Estimated by a model fitted to DFT

- zinc-blende ZnS (F-43m), (Co_i–C_Zn) defect complex: estimated HSE06 hybrid DFT Eb (positive if bound) for (C_Zn–Co_i) (q = +1) from C_Zn (q = 0) + Co_i (q = +1) 1.18 eV
- diamond cubic elemental silicon, pair made of a vanadium interstitial defect and a Cr interstitial defect: estimated HSE06 hybrid DFT Eb (positive if bound) for neutral defects 1.11 eV
- zinc-blende gallium(III) arsenide, (Li_i–Mo_Ga) defect complex: ML-predicted HSE06 hybrid DFT (remark: shallow levels aren't counted) (+2/+1) CTL above the VBM 0.42 eV
- wurtzite gallium(III) nitride, (Vac_Ga–In_Ga) defect complex: estimated HSE06 hybrid DFT Eb (positive if bound) for (In_Ga–Vac_Ga) (q = +1) from In_Ga (q = 0) + Vac_Ga (q = +1) 0.08 eV
- Al2O3 (R-3c), C migration by the interstitial mechanism, corundum, charge +2: estimated r2SCAN meta-GGA migration barrier 2.98 eV
- rutile titania (P4_2/mnm), (P_O–In_Ti) defect complex: surrogate HSE06 hybrid DFT Eb (positive if bound) for (In_Ti–P_O) (q = -2) from In_Ti (q = -1) + P_O (q = -1) 0 eV
- wurtzite ZnO (P63mc), Al on Zn's site next to interstitial Co: estimated HSE06 hybrid DFT Eb (positive if bound) for EF at the CBM -0.7 eV
- 2H-tungsten(IV) selenide (P6_3/mmc), (N_i–Ga_W) defect complex: estimated HSE06 hybrid DFT Eb (positive if bound) for neutral defects 2.18 eV
- InGaZnO4 (indium gallium zinc oxide) (P2/m), (F_i–Ti_Ga) defect complex, long-range-ordered alloy: surrogate HSE06 hybrid DFT Eb (positive if bound) for (Ti_Ga–F_i) (q = 0) from Ti_Ga (q = +1) + F_i (q = -1) 0.64 eV
- rock-salt magnesia, Vac_O-mediated As_O diffusion, 1- charge state: ML-estimated r2SCAN meta-GGA migration barrier 4.88 eV
- HfSiO4 (I41/amd), Nb on Si's site next to W on Si's site: ML-HSE06 hybrid DFT Eb (positive if bound) for (Nb_Si–W_Si) (q = +1) from Nb_Si (q = +1) + W_Si (q = 0) 0.33 eV
- β-trisilicon tetranitride (P6_3/m), (Vac_N–Na_Si) defect complex: ML-estimated HSE06 hybrid DFT (remark: shallow levels aren't counted) (-2/-4) CTL above the VBM 5.1 eV
- cubic diamond (carbon), (F_i–Co_C) defect complex: ML-HSE06 hybrid DFT Eb (positive if bound) for (Co_C–F_i) (q = 0) from Co_C (q = +1) + F_i (q = -1) 2.52 eV
- low quartz (silicon dioxide), (H_i–Ga_O) defect complex: ML-HSE06 hybrid DFT (remark: shallow levels aren't counted) (+2/+1) CTL above the VBM 2.26 eV
- diamond-cubic germanium (Fd-3m), (N_Ge–Ag_Ge) defect complex: ML-predicted HSE06 hybrid DFT (remark: shallow levels aren't counted) (-1/-2) CTL above the VBM 0.72 eV
- rutile SnO2 (P42/mnm), Be on Sn's site next to Sb on Sn's site: estimated HSE06 hybrid DFT Eb (positive if bound) for (Be_Sn–Sb_Sn) (q = -1) from Be_Sn (q = -2) + Sb_Sn (q = +1) 0.99 eV
- α-quartz germanium oxide (P3_121), pair made of a vanadium interstitial defect and a Li interstitial defect: ML-predicted HSE06 hybrid DFT (remark: shallow levels aren't counted) (+1/0) CTL above the VBM 4.17 eV
- m-zirconium oxide, (W_Zr–Nb_Zr) defect complex: ML-HSE06 hybrid DFT Eb (positive if bound) for (Nb_Zr–W_Zr) (q = +2) from Nb_Zr (q = +1) + W_Zr (q = +1) -0.06 eV
- bixbyite indium sesquioxide, Vac_In-mediated Ba_In diffusion, 4- charge state: surrogate HSE06 hybrid DFT migration barrier 2.42 eV
- β-gallia, diffusion of interstitial Co, 2+ charge state: ML-predicted r2SCAN meta-GGA migration barrier 0.28 eV
- BN (boron nitride) (F-43m), (Ni_i–Co_i) defect complex: surrogate HSE06 hybrid DFT (remark: shallow levels aren't counted) (+3/+2) CTL above the VBM 1.11 eV
- wurtzite beryllia (P6_3mc), (Lu_Be–Cl_O) defect complex: surrogate HSE06 hybrid DFT Eb (positive if bound) for neutral defects 3.13 eV
- zinc-blende Si0.5Ge0.5 (F-43m), (Ge_i–Se_Si) defect complex, long-range-ordered alloy: ML-HSE06 hybrid DFT (remark: shallow levels aren't counted) (+2/+1) CTL above the VBM 0.42 eV
- m-hafnium dioxide, (Li_i–Be_i) defect complex: surrogate HSE06 hybrid DFT Eb (positive if bound) for (Be_i–Li_i) (q = +3) from Be_i (q = +2) + Li_i (q = +1) -0.27 eV
- zinc-blende cadmium(II) telluride, diffusion of interstitial Ge, neutral charge state: ML-predicted r2SCAN meta-GGA migration barrier 0.6 eV
- C-type scandium(III) oxide, (Ti_Sc–Mg_Sc) defect complex: ML-estimated HSE06 hybrid DFT Eb (positive if bound) for (Mg_Sc–Ti_Sc) (q = +1) from Mg_Sc (q = 0) + Ti_Sc (q = +1) 0.12 eV
- cuprite dicopper oxide, diffusion of interstitial Zn, neutral charge state: ML-estimated r2SCAN meta-GGA migration barrier 0.43 eV
- zinc-blende indium(III) phosphide, (Cu_i–Be_i) defect complex: estimated HSE06 hybrid DFT Eb (positive if bound) for neutral defects 0.43 eV
- MoS2 (P63/mmc), Cl migration by the interstitial mechanism, bulk 2H, charge +1: estimated HSE06 hybrid DFT migration barrier 0.77 eV
- rhombohedral lanthanum aluminum oxide, diffusion of interstitial I, 1+ charge state: surrogate r2SCAN meta-GGA migration barrier 1.33 eV
- hexagonal lanthanum(III) oxide, (Vac_O–K_La) defect complex: ML-estimated HSE06 hybrid DFT Eb (positive if bound) for (K_La–Vac_O) (q = -2) from K_La (q = -2) + Vac_O (q = 0) 0.07 eV
- SiC (F-43m), N migration by the interstitial mechanism, 3C, charge +2: ML-r2SCAN meta-GGA migration barrier 2.49 eV